ML-r²SCAN gives the crystalline Ba3WN4–a-HfSiO4 interface (remark: a learned potential made the glass) an unrelaxed W_sep of 1.90 J m⁻². ML-r²SCAN predicts that the AuCo–a-HfO2 interface, with 2 O/nm² at the interface (remark: a learned potential made the glass) has an unrelaxed W_sep of 1.74 J m⁻². ML-r²SCAN predicts that the crystalline TiC–a-SiO2 interface (remark: a learned potential made the glass) has an unrelaxed W_sep of 0.81 J m⁻². ML-r²SCAN gives Fe3Zn on amorphous SiO2 (remark: a learned potential made the glass) an unrelaxed W_sep of 0.66 J m⁻². ML-r²SCAN gives the crystalline W3IrN4–a-HfO2 interface (remark: a learned potential made the glass) an unrelaxed W_sep of 1.71 J m⁻². ML-r²SCAN predicts that Cd3Ti on amorphous HfSiO4 (remark: a learned potential made the glass) has an unrelaxed W_sep of 0.76 J m⁻². ML-r²SCAN predicts that LuSi3 on amorphous ZrO2 (remark: a learned potential made the glass) has an unrelaxed W_sep of 2.25 J m⁻². ML-r²SCAN gives the crystalline Mo3RuN4–a-HfO2 interface (remark: a learned potential made the glass) an unrelaxed W_sep of 2.19 J m⁻². ML-r²SCAN predicts that the crystalline Lu3Ba–a-HfSiO4 interface (remark: a learned potential made the glass) has an unrelaxed W_sep of 3.39 J m⁻². ML-r²SCAN predicts that the NiFe–a-ZrO2 interface (remark: a learned potential made the glass) has an unrelaxed W_sep of 1.99 J m⁻². ML-r²SCAN predicts that the largely disordered AlIr–a-Al2O3 interface (remark: a learned potential made the glass) has an unrelaxed W_sep of 2.71 J m⁻². ML-r²SCAN predicts that the AgY–a-ZrO2 interface (remark: a learned potential made the glass) has an unrelaxed W_sep of 3.72 J m⁻².